# Machine-learning estimates for real and hypothetical materials (not first-principles results)

| crystal | symmetry | theory | result |
|---|---|---|---|
| Ba3Pd4Al4 | C2/m | ML-r2SCAN+rVV10 | Fermi velocity v_F (rms) 4.25 ×10⁵ m/s |
| DyCu4Al | P3m1 | ML-r2SCAN | visible light transmittance of a 10 nm film 23.5 % |
| SrMgSn3 | I-4m2 | ML-r2SCAN | second-order elastic constant C44 3.1 GPa |
| SiAl | Cmmm | ML-r2SCAN | speed of sound (transverse waves) 4.20 km s⁻¹ |
| PuCr2SbRuO10 | P4/mmm | ML-r2SCAN+U | mean ε2 over 800–2500 nm (interband only, no Drude term) 3.7 |
| SrY2BiTe2 | Immm | ML-r2SCAN+rVV10 | total density of states (TDOS) at E_F 0.359 per eV per atom |
| Zr5N6 | P63/mcm | ML-r2SCAN | 550 nm reflectance 23.9 % |
| Fe15AgB16 | Cm | ML-r2SCAN | Young's modulus E 369 GPa |